Estimated by a model fitted to DFT

According to ML-predicted r2SCAN+rVV10, Fm-3m Cu(111) on P-3m1 CaZn2P2(0001) (remark: this method failed a lab check: work of separation) has a W_sep of 1.7 J/m2.